Estimates, from a fitted model

Table. ML-estimated Young's modulus [GPa].
Ti<sub>0.3</sub>W<sub>0.7</sub>C is 521
CAs is 130
CAg is 79
Ti0.65Ta0.1089Ca0.0011V0.24C [Fm-3m] is 470
Cu1 O2 Rb2 is 40
As1 Tm1 V1 is 150
Nb<sub>0.92</sub>Pb<sub>0.08</sub> is 120
praseodymium dodecaboride is 440
Ag2CaO2 is 77
Al3 Mg1 is 73
C2 Mn3 is 310
B4 Mg2 Mo1 [Immm] is 280
Zr<sub>0.6</sub>Y<sub>0.4</sub>SnCo<sub>1.88</sub> is 170
FeNO4 is 58
Hf<sub>4</sub>HCN<sub>4</sub> is 340
C3 Gd2 W2 is 210
Mg<sub>2.99</sub>La<sub>0.01</sub>Sb<sub>2</sub> is 40
Co1 Cu1 Fe1 is 160
Al1 H2 N1 is 77
Dy2 Er2 O21 Si6 Y2 is 170
K2Cr7O22 [Pbam] is 32
Ba<sub>0.92</sub>Ni<sub>4</sub>Sb<sub>8</sub>Sn<sub>4</sub> is 110
Ag12 Fe4 Ho5 Mg5 Si6 is 130
Ce<sub>0.0654</sub>Ca<sub>0.0115</sub>Sb<sub>0.4077</sub>Ga<sub>0.5154</sub> [Immm] is 80